According to ML-r2SCAN+rVV10, Ba3SrLa4Cu4Te12 (space group P3) has a mh* of 0.82 m0.
At the ML-r2SCAN level, VSi3Sn3AsO17 (space group P2_1/c) shows a mh* of 4.7 m0.
According to ML-r2SCAN, SrAl2F8 (space group Cmcm) has a mh* of 7.4 m0.
According to ML-r2SCAN, CsK2AuO3 (space group C2/m) has a mh* of 5.2 m0.
According to ML-r2SCAN+rVV10, C13H14F2O (space group P-1) has a mh* of 10.9 m0.
According to ML-r2SCAN, Ra7LiGd7LuF39 (space group Pm) has a mh* of 27.3 m0.
According to ML-r2SCAN+U, Co3Sc2Si3O12 (space group Ia-3d) has a mh* of 6.6 m0.
According to ML-r2SCAN+rVV10, C8F7O2RbCd (space group P2_1/c) has a mh* of 8.1 m0.